compound, space group, case, method, "κ_L,c [W/(m K)]"
YAsSe3, R3m, evaluated at temperature T = 300 K, ML-r²SCAN+rVV10, 0.82
La2O2(CN2), P-3m1, evaluated at temperature T = 300 K, ML-r2SCAN, 4.5
Ba2ZrO4, I4/mmm, evaluated at temperature T = 300 K, ML-r2SCAN, 2.86
Rb2Mg(CO3)2, R-3m, evaluated at temperature T = 300 K, ML-r2SCAN, 1.40
Ga2TiO5, Imm2, evaluated at temperature T = 300 K, ML-r2SCAN, 4.8
MgZnScAlS5, Pm, evaluated at temperature T = 300 K, ML-r2SCAN, 4.5
Sr2(CN2)F2, P6_3/mmc, evaluated at temperature T = 300 K, ML-r2SCAN, 3.51
Ba3YbSc2RhO9, Cm, evaluated at temperature T = 300 K, ML-r2SCAN, 3.17
Ag2CaF8, P2_1/c, evaluated at temperature T = 300 K, ML-r2SCAN, 1.30
RbLaO2, R-3m, evaluated at temperature T = 300 K, ML-r2SCAN, 2.40
LaMoN3, R3c, evaluated at temperature T = 300 K, ML-r2SCAN, 5.3
LuNbO4, C2/c, evaluated at temperature T = 300 K, ML-r2SCAN, 5.6
CsYCaS3, Cmcm, evaluated at temperature T = 300 K, ML-r²SCAN+rVV10, 2.41
AgSnSeO6, C2/c, evaluated at temperature T = 300 K, ML-r2SCAN, 4.0
PdSe2, I2_12_12_1, evaluated at temperature T = 300 K, ML-r²SCAN+rVV10, 3.8
Ga2InLuS6, C2/c, at 300 K, ML-r2SCAN, 2.54